Machine-learning estimates, not calculations

the Ti5Al2C3 (0001) (R-3m)/Fe (110) (Im-3m) interface was studied in ML-estimated r2SCAN+rVV10, where its separation work equals 4.92 J/m². the SrSn (010) (Cmcm)/ZrO2 (110) (Fm-3m) interface was studied in ML-estimated r2SCAN+rVV10 (remark: this method failed a lab check: work of separation), where its separation work equals 1.34 J/m². Within ML-estimated r2SCAN+rVV10, the HfH2 (112) (I4/mmm)/LaScO3 (001) (Pnma) interface (remark: this method failed a lab check: work of separation) is found to have a separation work of 2.35 J/m². Within ML-estimated r2SCAN+rVV10, the BaO (100) (Fm-3m)/TlBiTe2 (0001) (R-3m) interface is found to have a separation work of 0.31 J/m². the Pt5Se4 (001) (P21/c)/Rh2P (110) (Fm-3m) interface was studied in ML-estimated r2SCAN+rVV10, where its separation work equals 1.8 J/m². Within ML-estimated r2SCAN+rVV10, the Sr3GeO (010) (Pnma)/MgSiN2 (010) (Pna21) interface is found to have a separation work of 1.64 J/m². Within ML-estimated r2SCAN+rVV10, the Ag (100) (Fm-3m)/AcH2 (111) (Fm-3m) interface is found to have a separation work of 1.59 J/m². Pm-3m YbPd(110) on Fddd Ag2SO4(111) was studied in ML-estimated r2SCAN+rVV10 (remark: this method failed a lab check: work of separation), where its separation work equals 2.47 J/m². Within ML-estimated r2SCAN+rVV10, Pt (001) on SrF2 (110) (remark: this method failed a lab check: a work of adhesion's change between two substrates) is found to have an ideal work of separation (W_sep) of 0.61 J/m². Within ML-estimated r2SCAN+rVV10, the AgCuS (100) (Cmcm)/Sr4As2O (110) (I4/mmm) interface is found to have a separation work of 0.92 J/m². Within ML-estimated r2SCAN+rVV10, the LiPd (0001) (P-6m2)/Nb2Se (001) (C2/m) interface is found to have a separation work of 1.78 J/m². Within ML-estimated r2SCAN+rVV10, the Mo3Te4 (11-20) (R-3)/CoGe (110) (C2/m) interface is found to have a separation work of 1.08 J/m².